Rough figures, taken from calculations and perturbed at random.

Going by approximate HSE06 hybrid DFT, the solute segregation energy ΔE_seg referenced to a bulk-like site in Si for N replacing Ge or Si at the interface between Si0.75Ge0.25 and the Si(110) substrate (2D concentration of 1.19×10¹⁴ atoms per cm²) (remark: another sort of site lies lower; the alloy is an ordered stand-in) should be -0.1 eV.
For interstitial H at the In0.25Ga0.75N/GaN(0001) interface (2D concentration of 0.95×10¹⁴ atoms per cm²), the segregation energy from bulk GaN expected from approximate r2SCAN meta-GGA is about -0.64 eV.
As for Tl replacing Ge or Si at the interface between Si0.75Ge0.25 and the Si(110) substrate (2D concentration of 1.19×10¹⁴ atoms per cm²) (remark: the alloy is an ordered stand-in), the segregation energy from bulk Si0.75Ge0.25 with approximate r2SCAN meta-GGA comes out at 0.03 eV.
For Se in place of As at the interface of In0.5Al0.5As on In0.5Ga0.5As(001) (1.44×10¹⁴ per cm²), approximate r2SCAN meta-GGA gives the segregation energy from bulk In0.5Ga0.5As as 0.12 eV.
This section concerns substitutional Sb on the As site at the AlAs/GaAs(001) interface (2D concentration of 0.78×10¹⁴ atoms per cm²), whose segregation energy from bulk GaAs in approximate r2SCAN meta-GGA is 0.05 eV.
Going by approximate r2SCAN meta-GGA, the solute segregation energy ΔE_seg referenced to a bulk-like site in Ge for an interfacial P_Ge or P_Si defect in the Ge/Si(001) heterostructure (2D concentration of 1.69×10¹⁴ atoms per cm²) should be -0.31 eV.
The short answer is that the approximate HSE06 hybrid DFT segregation energy from bulk GaAs for substitutional Bi on the As site at the Al0.5Ga0.5As/GaAs(001) interface (2D concentration of 1.56×10¹⁴ atoms per cm²) is 0.02 eV.
Evaluating the solute segregation energy ΔE_seg referenced to a bulk-like site in Ge for O as an interstitial at the interface of GaAs on Ge(110) (1.46×10¹⁴ per cm²) with approximate HSE06 hybrid DFT gives -0.3 eV.
Modelling the Ge/Si0.25Ge0.75(001) heterojunction with Li incorporated interstitially at the interface (2D concentration of 1.59×10¹⁴ atoms per cm²) (remark: the alloy is an ordered stand-in) with approximate r2SCAN meta-GGA, one finds that the segregation energy from bulk Si0.25Ge0.75 is 0.05 eV.
The approximate HSE06 hybrid DFT number for the solute segregation energy ΔE_seg referenced to a bulk-like site in Si of interstitial Cu at the Si0.75Ge0.25/Si(110) interface (2D concentration of 1.19×10¹⁴ atoms per cm²) (remark: the alloy is an ordered stand-in) is about -0.09 eV.
The table lists the approximate r2SCAN meta-GGA segregation energy from bulk InP for B in place of Ga or In at the interface of In0.5Ga0.5As on InP(001) (0.72×10¹⁴ per cm²) as about -0.05 eV.
As for F as an interstitial at the interface of Si on Si0.75Ge0.25(001) (1.66×10¹⁴ per cm²) (remark: the alloy is an ordered stand-in), the segregation energy from bulk Si0.75Ge0.25 with approximate HSE06 hybrid DFT comes out at about -0.06 eV.
